| Crystal | Space group | Theory | D(EF) [per eV per atom] |
|---|---|---|---|
| CaLa2PtAu2Tl3 | No. 44 | ML-r²SCAN | 0.566 |
| intermetallic CaAg2Ba | No. 225 | ML-r²SCAN | 0.77 |
| palladium gold titanium telluride (PdAuTiTe3) | No. 11 | ML-r2SCAN+rVV10 | 0.461 |
| CoNi4Pt3 | C2/m | ML-r²SCAN | 0.96 |
| Y2ScCu4Ni2Ge3 | No. 3 | ML-r²SCAN | 0.423 |
| intermetallic Ba3Ag2Ga | No. 81 | ML-r²SCAN | 0.79 |
| La2Ir2GeSi | No. 99 | ML-r²SCAN | 0.379 |
| Ho6Er2In3GaPd12 | No. 123 | ML-r²SCAN | 0.457 |
| Y3NbRu4 | P4/mmm | ML-r²SCAN | 0.385 |
| intermetallic Ta3Pt8Fe | No. 156 | ML-r²SCAN | 0.568 |
| intermetallic ScPdZr3 | No. 164 | ML-r²SCAN | 0.84 |
| intermetallic Cu4InZn | No. 216 | ML-r²SCAN | 0.349 |
| Ca5AsSi2 | No. 140 | ML-r²SCAN | 0.0520 |
| Ba3Mg7Ga4 | C2/m | ML-r²SCAN | 0.535 |
| La6Bi2As4Pd3 | Amm2 | ML-r2SCAN+rVV10 | 0.225 |
| ZrMn3Ge9PIr7 | No. 123 | ML-r²SCAN | 0.278 |
| Co5Ir3 | C2/c | ML-r²SCAN | 0.91 |
| intermetallic Nb13Fe3 | No. 38 | ML-r²SCAN | 0.88 |
| zirconium beryllium palladium selenide (Zr2BePd8Se3) | No. 8 | ML-r²SCAN | 0.380 |
| intermetallic Gd3YPd8Au24 | No. 12 | ML-r²SCAN | 0.322 |
| intermetallic NiRh6Zn3 | No. 11 | ML-r²SCAN | 0.77 |
| ScY8 | I-4m2 | ML-r²SCAN | 1.11 |
| strontium lanthanum chromium oxide (Sr2LaCrO6) | No. 225 | ML-r²SCAN | 0.264 |
| Y3Mg3PdCuAu | No. 174 | ML-r²SCAN | 0.80 |